Approximate values from a learned model for real and hypothetical materials:

Zr3C2H (P-3m1, #164) | ML-r²SCAN | free-carrier plasma energy without interband screening 3.9 eV
Co4Ag3 (I4/mmm) | ML-r²SCAN | free-carrier plasma energy without interband screening 6.5 eV